LiNpN2 (space group I41/amd)
functional: ML-r²SCAN and HSE06
low-frequency dielectric constant: 30.5

NaTlFeAgS4 (space group P21)
functional: ML-r²SCANh
low-frequency dielectric constant: 11.3

CaFeSbO5 (space group Pbam)
functional: ML-r²SCAN, with HSE06's ε∞
low-frequency dielectric constant: 13.4

Ga3Si18As2P (space group P-1)
functional: ML-r²SCAN
low-frequency dielectric constant: 12.5

Na5VSi4Bi4O17F4 (space group P-1)
functional: ML-r²SCAN
low-frequency dielectric constant: 16.2

CaTi4O9 (space group P4/n)
functional: ML-r²SCAN
low-frequency dielectric constant: 12.1

Ca5Tl5V3P2F30 (space group P312)
functional: ML-r²SCAN+U and HSE06
low-frequency dielectric constant: 9.8

BaCdSe2 (space group P3m1)
functional: ML-r²SCAN+rVV10
low-frequency dielectric constant: 11.5

NaSr2Zn5IO10 (space group P1)
functional: ML-PBE0
low-frequency dielectric constant: 11.3

CaFeAl3Te7 (space group Cmm2)
functional: ML-r²SCAN
low-frequency dielectric constant: 12.6

Cs2HfW3O12 (space group P63)
functional: ML-r²SCANh
low-frequency dielectric constant: 19.0

In5CuTe3S14 (space group P2/c)
functional: ML-r²SCAN
low-frequency dielectric constant: 22.0